Estimated by a model fitted to DFT

1. P63mc Ru7B3(0001) on Fm-3m CoSi2(111): surrogate r2SCAN+rVV10 W_sep 4.72 J m⁻²